## KRbGa₂Cl₈ [R3̄]
ML-r²SCAN+rVV10 results
m_e*[001]: 0.60 m₀

## Sr2GdFeO5 [I4/mcm]
ML-r2SCAN results
m_e*[001]: 19.9 m₀

## LiCrF₄ [P2₁/c]
ML-r²SCAN+U results
m_e*[001]: 1.88 m₀

## Cu3HfTe3I [R3m]
ML-r²SCAN+rVV10 results
m_e*[001]: 0.99 m₀

## Ba₂DyTaO₆ [Immm]
ML-r²SCAN+U results
m_e*[001]: 0.69 m₀

## NaAgHfF₆ [P3̄1c]
ML-r2SCAN results
m_e*[001]: 0.67 m₀

## RbAg₄Br₂I₃ [Immm]
ML-r²SCAN+rVV10 results
m_e*[001]: 0.32 m₀

## MgBeTeO [R3m]
ML-r²SCAN+rVV10 results
m_e*[001]: 0.58 m₀